Machine-learning estimates, not calculations

We ran ML-estimated HSE06 on the V_Hf-O_i pair in monoclinic HfO2 (space group P21/c) and found that its defect-pair binding energy for v_Hf(-4) + O_i(-2) → v_Hf–O_i(-6) is -0.61 eV.